Q: What does ML-r2SCAN+rVV10 give for C<sub>8</sub>H<sub>9</sub>NS [P3<sub>2</sub>, no. 145]?
A: The hole eff. mass is 8.0 m_e.

Q: What does ML-DFT (r2SCAN) give for Hf<sub>3</sub>Mn<sub>2</sub>P<sub>2</sub>PtRh<sub>3</sub> [P4/mmm, no. 123]?
A: The ρ(300 K) is 56 μΩ cm.

Task: estimate the ML model of the study of adsorption in HSE06+D4 (starting from r2SCAN's structures) result for a ScPt<sub>2</sub>Co(0001) slab [P6<sub>3</sub>/mmc, no. 194].
Answer: HSE06-D4 adsorption energy of OH -1.19 eV

Q: What does ML-r2SCAN+rVV10 with HSE06 band edges give for a Re (0001) coating on rock salt-structured LiCl (110)?
A: The n-type SBH is 3.65 eV.

Q: What does ML-hybrid DFT (HSE06) give for the point defect Zr<sub>Lu</sub> in BaLu<sub>2</sub>O<sub>4</sub> [Pnma, no. 62] (remark: further charges may be stable)?
A: The donor level (+/0) above E<sub>v</sub> is 4.61 eV.

Task: estimate the ML-r2SCAN+rVV10 result for a Mg (0001) coating on B-type pentoxide-structured Nb<sub>2</sub>O<sub>5</sub> (110) (remark: this method failed a lab check).
Answer: interfacial cleavage energy 1.36 J m⁻²

Q: What does ML-DFT (r2SCAN) give for the (010) surface of CaFe2In10 [Cmcm]?
A: The WF is 4.08 eV.

Q: What does ML-RPBE give for a Ba<sub>4</sub>AgHgGeSb(11-21) slab [P3m1, no. 156]?
A: The H adsorption energy (RPBE) is -0.27 eV.

Task: estimate the ML-DFT (r2SCAN) result for the (120) surface of Cu2FeSiS4 [Pmn21] (from the bulk band edges).
Answer: VBM depth below vacuum 5.25 eV

Q: What does ML-DFT (r2SCAN) give for a Ca<sub>8</sub>O<sub>7</sub>Te(100) slab [Fm-3m, no. 225]?
A: The surface energy per unit area is 0.56 J m⁻².

Q: What does ML-r2SCAN+U give for the (11-20) surface of CoWF6 [R-3] (from the bulk band edges)?
A: The VBM depth below vacuum is 6.90 eV.

Task: estimate the ML-DFT (r2SCAN) result for ScAl<sub>2</sub>CON [P3, no. 143].
Answer: hole eff. mass 0.84 m_e

Q: What does ML-r2SCAN+rVV10 with HSE06 band edges give for the Ba<sub>3</sub>P<sub>14</sub> (010) [P2<sub>1</sub>/c]/BaSnO<sub>3</sub> (110) [Pm-3m] interface, lattice match 4?
A: The valence-band edge of Ba<sub>3</sub>P<sub>14</sub> above that of BaSnO<sub>3</sub> is 2.12 eV.

Task: estimate the ML-DFT (r2SCAN) result for IrTl on amorphous Al2O3 (remark: a learned potential made the glass).
Answer: unrelaxed work of separation 0.33 J m⁻²

Q: What does ML-r2SCAN+rVV10 give for MoC (10-10) [P-6m2] grown on PtSi (100) [Pnma] (remark: this method failed a lab check)?
A: The work of separation (WoS) is 3.33 J m⁻².

Q: What does ML-DFT (r2SCAN) give for Y<sub>8</sub>B<sub>3</sub>RhV<sub>4</sub> [R-3m, no. 166]?
A: The free-carrier plasma frequency is 1.56 eV.

Q: What does ML-DFT (r2SCAN) give for LaRuMn [Imma]?
A: The formation energy is -0.14 eV atom⁻¹.

Task: estimate the ML-DFT (r2SCAN) result for Ba<sub>4</sub>Ge<sub>3</sub>O<sub>10</sub> [P2/c, no. 13].
Answer: bulk modulus B 61 GPa

Q: What does an ML model of a dielectric-dependent hybrid+SOC give for the Sr<sub>0.5</sub>Pb<sub>0.5</sub>Hf<sub>0.25</sub>Sn<sub>0.75</sub>O<sub>3</sub>–SrHfO<sub>3</sub> heterointerface on Sr<sub>0.5</sub>Pb<sub>0.5</sub>SnO<sub>3</sub>(001) (remark: this method failed a lab check)?
A: The valence-band edge of Sr<sub>0.5</sub>Pb<sub>0.5</sub>Hf<sub>0.25</sub>Sn<sub>0.75</sub>O<sub>3</sub> above that of SrHfO<sub>3</sub> is 0.99 eV.

Q: What does ML-DFT (r2SCAN) give for KTl<sub>2</sub>Al<sub>3</sub>F<sub>12</sub> [R-3m, no. 166]?
A: The hole eff. mass is 11.3 m_e.

Q: What does an ML model of a dielectric-dependent hybrid+SOC give for Sr0.5Ca0.5HfO3/K0.5Na0.5NbO3 on SrTiO3(001) (remark: this method failed a lab check)?
A: The valence-band edge of Sr<sub>0.5</sub>Ca<sub>0.5</sub>HfO<sub>3</sub> above that of K<sub>0.5</sub>Na<sub>0.5</sub>NbO<sub>3</sub> is -0.30 eV.

Task: estimate the ML-DFT (r2SCAN) result for Co<sub>77</sub>Nb<sub>11</sub>P<sub>12</sub> glass (remark: a learned potential made the glass).
Answer: mass density 8.48 g cm⁻³

Task: estimate the ML-DFT (r2SCAN) result for Ca<sub>2</sub>YMg<sub>17</sub> [I4<sub>1</sub>/amd, no. 141].
Answer: formation energy -0.04 eV atom⁻¹

Task: estimate the ML-HSE06 with spin-orbit coupling where it matters, over all directions result for Ba7CaIn8Re8O48 [P-1] (carriers: electrons).
Answer: conduction-band effective mass 2.8 m_e